Estimates, from a fitted model

For each compound: ML-estimated lattice constant a [Å]; ML-estimated formation enthalpy [eV/atom]; ML-estimated volume per atom [Å³]
SiCoF6 (space group R-3), 5.192, -3.01, 11.53
HoPb3S4 (space group Pm-3n), 6.057, -1.01, 25.2
Al3Si3Tm (space group P6_3/mmc), 4.192, -0.31, 19.84
Eu0.96La0.04FeTeO6 (space group P-31c), 5.300, -2.10, 12.61
Ga3LiTe5 (space group R32), 7.60, -0.61, 29.7
CdBeO2 (space group I-42d), 5.279, -2.15, 10.17
Rh7Gd4Sb6 (space group Im-3m), 8.31, -0.93, 19.91
HfCoGe (space group P-62m), 6.48, -0.70, 15.13